Estimates, from a fitted model

For each compound: ML-estimated energy gap [eV]; ML-estimated formation enthalpy [eV/atom]; ML-estimated melting point [K]
Y$_{0.1}$Dy$_{0.9}$ZnAgP$_2$ is 0.87, -0.80, 1480
NF$_3$ is 9.68, -0.56, 76.7
BiNb$_2$NO$_5$ is 2.19, -2.14, 1472
TePCo is 0.34, -0.37, 1359
Cs3La5Cu2Se10 is 1.98, -1.83, 1449
Na$_{0.01}$K$_{1.99}$CuBr$_4$ is 1.67, -1.39, 659
Mn(ClO$_3$)$_2$ (#61) is 3.38, -0.41, 384
Ca$_3$AsI$_3$ is 2.65, -1.73, 1425
NiS$_{0.8}$O$_{0.2}$ is 0.68, -0.58, 1419
Al$_{0.05}$Ga$_{0.95}$N (#216) is 3.33, -0.75, 2180
RbSmBeTe$_{1.8}$S$_{1.2}$ is 2.15, -1.44, 1397
SrPdO$_3$ is 1.41, -1.67, 1529
K$_{0.4}$Na$_{0.6}$YS$_2$O$_6$ is 5.72, -2.26, 1025
LiGaCl14 (Imma) is 3.17, -0.68, 265
KOsN3 is 1.76, 0.06, 977
HgSnN$_2$ is 0.87, 0.24, 1195
In1.78Ga0.22HgSe4 is 1.45, -0.55, 1123
Ge$_{0.17}$Ca$_{0.83}$S is 3.05, -2.03, 1802
Y$_2$CuTe$_2$Se$_2$O$_{14}$ is 3.05, -1.83, 1253
PtFe$_2$S$_3$ is 0.63, -0.50, 1377
Sr$_2$Eu$_2$Ti$_4$As$_2$O$_{17}$ is 2.78, -3.03, 1677
Sm$_3$BS$_{2.85}$Se$_{0.15}$O$_3$ is 2.48, -2.87, 1761
Al$_{0.3}$Ga$_{0.7}$AgO$_2$ is 2.60, -1.69, 1626
P4SnSiBe2 is 1.79, -0.37, 1610
Hg4Sb2I3 is 1.47, -0.23, 560
Cu$_2$Zn$_{0.95}$Hg$_{0.05}$GeS$_4$ is 2.03, -0.57, 1302
Cu$_{1.72}$Ag$_{0.28}$ZnSnS$_4$ (#82) is 1.48, -0.58, 1246
Cs2Na0.92Li0.08GdBr6 is 4.79, -2.15, 986
Be$_2$Sb$_2$Sr is 0.75, -0.46, 1512
Mg0.6Sr2.4N2 is 1.39, -0.74, 1480
Ba$_3$FeSe$_4$Cl is 1.34, -1.88, 1399
La(CuSe)$_3$ is 1.07, -0.93, 1388